Machine-learning estimates, not calculations

At the estimated hybrid DFT (HSE06) level, a defect pair of a P substitutional on Hf and a Si substitutional on O (PHf–SiO) in baddeleyite-type hafnium oxide (remark: shallow levels aren't counted) shows a charge-state transition level (3−/5−) referenced to the VBM of 5.56 eV. According to ML-estimated hybrid DFT (HSE06), a defect pair of a Re substitutional on Ga and C in an interstitial position (Re_Ga–C_i) in zincblende gallium arsenide has an association energy for (Re_Ga–C_i)²⁺ from Re_Ga²⁺ + C_i⁰ (positive = bound) of 0.61 eV.